Machine-learning estimates, not calculations

α-Al2O3, Si replacing an Al atom beside substitutional Ag on the Al sublattice
functional: ML-HSE06
remark: shallow levels aren't counted
-1/-3 thermodynamic level (from VBM): 7.63 eV

monoclinic HfO2, Re at a site normally held by Hf and the Nb_Hf substitutional defect side by side
functional: surrogate HSE06
remark: shallow levels aren't counted
transition level above valence band (-2/-3): 5.32 eV

hexagonal La2O3 (P-3m1), nearest-neighbor pair of Mn on the La site and a C_O substitution
functional: ML-estimated HSE06
remark: shallow levels aren't counted
(-3/-4) level measured from the valence band maximum: 4.49 eV

4H-SiC, Cl_C-K_i pair
functional: ML-HSE06
remark: shallow levels aren't counted
transition level above valence band (+2/+1): 2.03 eV